Within ML-r2SCAN, LuBi₂O₄Cl [P4/mmm] is found to have an electronic dipole polarizability of 18.2 Å³ per formula unit.
AgYMo₄O₁₄ [I4] was studied in ML-HSE06, where its electronic dipole polarizability equals 35.1 Å³ per formula unit.
AgMnGa₂O₄ [Pnma] was studied in ML-HSE06, where its electronic dipole polarizability equals 13.7 Å³ per formula unit.
LiBeP [R3m] was studied in ML-r2SCAN, where its electronic dipole polarizability equals 6.20 Å³ per formula unit.